Estimates from a network trained on simulations for known or invented materials (not simulated directly):

| crystal | space group | theory | bulk elastic modulus [GPa] |
|---|---|---|---|
| Fr2YbF4 | I4/mmm | ML-r²SCAN | 36 |
| Y4BiTe4 | P-3m1 | ML-r2SCAN+rVV10 | 35 |
| LaNiPdSn2 | P4/nmm | ML-r²SCAN | 103 |
| NaZn2AlTe4 | I-4 | ML-r2SCAN+rVV10 | 41 |
| Pd3Te8 | R-3 | ML-r2SCAN+rVV10 | 67 |
| La3Sm3Al2Ga8Bi2 | C2/m | ML-r²SCAN | 68 |
| AgPt2S4 | P2/m | ML-r²SCAN | 84 |
| KAl2Ti2NbO10 | Amm2 | ML-r²SCAN | 130 |
| BaY4Se5 | C2/m | ML-r2SCAN+rVV10 | 72 |
| Co8Si15Pt4Rh5 | I4/mmm | ML-r²SCAN | 223 |
| KLi6IrO6 | R-3m | ML-r²SCAN | 93 |
| Mg4RhPdSi2 | P-6m2 | ML-r²SCAN | 98 |
| MnInTi5TaO16 | P2 | ML-r2SCAN+U | 206 |
| Zr2Ti4NbAgAs4 | I4mm | ML-r²SCAN | 143 |
| YAl23GeSi5O48 | Pm | ML-r²SCAN | 194 |
| Al4Cu3Pd | Pmm2 | ML-r²SCAN | 130 |